Estimates, from a fitted model

Each compound, then its ML-estimated Debye temperature θ_D [K]
BaIrRuS6 (space group No. 149) is 271
Ca2YRuO6 is 503
Fe2NiS4 (space group C2/m) is 367
BaLaGa0.25Fe0.75CuO5.49 is 395
Fe1.75Rh0.25Si is 506
Lu4MgPt is 195
Nb2Al3 is 495
CePtCu4 is 259
Sr2MnMg2As2O2 is 299
Ru3CP is 400
KP2 is 244
Mn4.5Ag0.5Si3 is 495
Sr2AlNiO5 is 438
CaSi3Pd is 383
Ba2Y(SrO2)4 is 370
Sr8Ga13.45Si32.55 is 370
Al3Co1.1Cu0.9 is 498
Zr(WS4)2 is 210
Mo0.5Ta0.5 is 323
Ta2W2O11 is 289
Y0.9Co0.1 is 221
Sr2Cu3P2O2 is 298
Pt3Mn2Al18 (space group No. 227) is 422
Mg4Al2Cd6S13 is 263
Al2(MnSi)3 is 579
GdCoGe2 is 301
Al2Pd9 is 298
VSi2P3 is 568
Tl4S5Au6 is 98.4
Be2In6S11 is 275
LiFe2Ge is 417
La2Pd3Sb4 is 230